Rough figures, taken from calculations and perturbed at random

crystal & symmetry & system & functional & remark & result \\
\hline
monoclinic ordered Hf$_{0.5}$Zr$_{0.5}$O$_2$ & #7 & (Mg$_{Hf}$ + N$_{O}$) complex, an ordered alloy & approximate HSE06 & the host may rearrange around N_O(+5); N_O(+5) may not be converged & association energy (Mg$_{Hf}$[-2] + N$_{O}$[+5] ⇌ (Mg$_{Hf}$–N$_{O}$)[+3], isolated defects minus complex) 3.37 eV \\
h-BN & P63/mmc & Al on B's site next to a vacancy of N & approximate HSE06 & - & association energy (Al$_{B}$[0] + V$_{N}$[0] ⇌ (Al$_{B}$–V$_{N}$)[0], isolated defects minus complex) 3.02 eV \\